Surrogate-model predictions

| compound | symmetry | case | functional | remark | result |
|---|---|---|---|---|---|
| baddeleyite-type HfO<sub>2</sub> | - | Lu-Mn pair (Lu<sub>Hf</sub>–Mn<sub>Hf</sub>) | estimated hybrid DFT (HSE06) | - | binding energy ((Lu<sub>Hf</sub>-Mn<sub>Hf</sub>)<sup>0</sup> formed from Lu<sub>Hf</sub><sup>1-</sup> + Mn<sub>Hf</sub><sup>1+</sup>, positive = bound) 0.41 eV |
| InGaZnO4 | P2/m | Mg on Zn's site next to interstitial Na, an ordered alloy | ML-estimated hybrid DFT (HSE06) | - | binding energy ((Mg<sub>Zn</sub>-Na<sub>i</sub>)<sup>1+</sup> formed from Mg<sub>Zn</sub><sup>0</sup> + Na<sub>i</sub><sup>1+</sup>, positive = bound) -0.01 eV |
| m-ZrO<sub>2</sub> | - | Cu-Na pair (Cu<sub>i</sub>–Na<sub>i</sub>) | ML-predicted hybrid DFT (HSE06) | - | binding energy (neutral defects, positive = bound) 1.17 eV |
| wurtzite GaN | P63mc | As on Ga's site next to Sn on Ga's site | surrogate hybrid DFT (HSE06) | - | binding energy (E<sub>F</sub> at the VBM, positive = bound) -0.9 eV |
| C | Fd-3m | Ag on C's site next to S on C's site | ML-hybrid DFT (HSE06) | shallow levels aren't counted | (0/1+) donor level below the conduction band 3.4 eV |
| alpha-quartz SiO<sub>2</sub> | - | Br-P pair (Br<sub>O</sub>–P<sub>Si</sub>) | surrogate hybrid DFT (HSE06) | shallow levels aren't counted | (0/2+) transition level above the valence band 3.66 eV |
| romarchite (SnO) | - | Hf-Mn pair (Hf<sub>Sn</sub>–Mn<sub>i</sub>) | ML-hybrid DFT (HSE06) | - | binding energy (E<sub>F</sub> at the CBM, positive = bound) 0.24 eV |
| hexagonal La<sub>2</sub>O<sub>3</sub> | #164 | Zr-Cu pair (Zr<sub>La</sub>–Cu<sub>i</sub>) | ML-predicted hybrid DFT (HSE06) | - | binding energy ((Zr<sub>La</sub>-Cu<sub>i</sub>)<sup>0</sup> formed from Zr<sub>La</sub><sup>1+</sup> + Cu<sub>i</sub><sup>1-</sup>, positive = bound) 0.79 eV |
| cubic BN | - | Mg-F pair (Mg<sub>B</sub>–F<sub>i</sub>) | ML-predicted hybrid DFT (HSE06) | - | binding energy ((Mg<sub>B</sub>-F<sub>i</sub>)<sup>2-</sup> formed from Mg<sub>B</sub><sup>1-</sup> + F<sub>i</sub><sup>1-</sup>, positive = bound) 0.08 eV |
| InP | - | Ge<sub>i</sub> diffusion, 1+ charge state | ML-DFT (r2SCAN) | - | migration barrier 1.02 eV |
| Si<sub>2</sub>N<sub>2</sub>O | #36 | Be-K pair (Be<sub>Si</sub>–K<sub>i</sub>) | ML-predicted hybrid DFT (HSE06) | - | binding energy ((Be<sub>Si</sub>-K<sub>i</sub>)<sup>1-</sup> formed from Be<sub>Si</sub><sup>2-</sup> + K<sub>i</sub><sup>1+</sup>, positive = bound) 2.24 eV |
| rutile SnO<sub>2</sub> | #136 | Ba-Cr pair (Ba<sub>Sn</sub>–Cr<sub>i</sub>) | ML-predicted hybrid DFT (HSE06) | shallow levels aren't counted | (0/1+) donor level above the valence band 2.34 eV |
| beta-Ga<sub>2</sub>O<sub>3</sub> | #12 | S-O pair (S<sub>O</sub>–O<sub>i</sub>) | estimated hybrid DFT (HSE06) | - | binding energy ((S<sub>O</sub>-O<sub>i</sub>)<sup>5+</sup> formed from S<sub>O</sub><sup>4+</sup> + O<sub>i</sub><sup>1+</sup>, positive = bound) 1.26 eV |
| Si | - | Be-Bi pair (Be<sub>Si</sub>–Bi<sub>Si</sub>) | ML-hybrid DFT (HSE06) | - | binding energy (E<sub>F</sub> at the VBM, positive = bound) 1.23 eV |
| Si3N4 | P63/m | C migration by the interstitial mechanism, β-phase, charge 0 | ML-predicted DFT (r2SCAN) | - | migration barrier 1.1 eV |
| rhombohedral LaAlO3 | R-3c | Cu on La's site next to interstitial vanadium (V, which isn't a vacancy) | ML-hybrid DFT (HSE06) | shallow levels aren't counted | (2-/1-) double acceptor level above the valence band 4.72 eV |
| cubic In<sub>2</sub>O<sub>3</sub> | - | As-vacancy pair (As<sub>O</sub>–V<sub>In</sub>) | ML-estimated hybrid DFT (HSE06) | - | binding energy (E<sub>F</sub> at the CBM, positive = bound) 3.09 eV |
| 4H-SiC | - | F-In pair (F<sub>C</sub>–In<sub>C</sub>) | surrogate hybrid DFT (HSE06) | shallow levels aren't counted | (1+/2+) double donor level above the valence band 1.23 eV |
| AlAs | - | interstitial vanadium diffusion, 3+ charge state | estimated DFT (r2SCAN) | - | migration barrier 1.43 eV |
| zinc-blende GaP | F-43m | vacancy of Ga next to a vacancy of Ga | surrogate hybrid DFT (HSE06) | - | binding energy ((V<sub>Ga</sub>-V<sub>Ga</sub>)<sup>2-</sup> formed from V<sub>Ga</sub><sup>1-</sup> + V<sub>Ga</sub><sup>1-</sup>, positive = bound) 0.86 eV |
| antiferrodistortive SrTiO<sub>3</sub> | - | Ta-O pair (Ta<sub>Sr</sub>–O<sub>i</sub>) | ML-predicted hybrid DFT (HSE06) | shallow levels aren't counted | (1-/0) acceptor level above the valence band 3.17 eV |
| Ge | - | Cr-Fe pair (Cr<sub>i</sub>–Fe<sub>i</sub>) | estimated hybrid DFT (HSE06) | shallow levels aren't counted | (1+/2+) double donor level above the valence band 0.28 eV |
| HfZrO<sub>4</sub> | #7 | Cu-Fe pair (Cu<sub>i</sub>–Fe<sub>i</sub>), ordered mixed crystal | surrogate hybrid DFT (HSE06) | shallow levels aren't counted | (2+/3+) triple donor level above the valence band 2.45 eV |
| wurtzite ZnO | P63mc | Cl on O's site next to interstitial Li | ML-predicted hybrid DFT (HSE06) | - | binding energy ((Cl<sub>O</sub>-Li<sub>i</sub>)<sup>2+</sup> formed from Cl<sub>O</sub><sup>1+</sup> + Li<sub>i</sub><sup>1+</sup>, positive = bound) -0.43 eV |